Machine-learning estimates for materials that may not exist.

[ML-DFT (r2SCAN)] V3Ca/amorphous Al2O3 (remark: a learned potential made the glass; this method failed a lab check): effective work function of the metal on the dielectric = 3.3 eV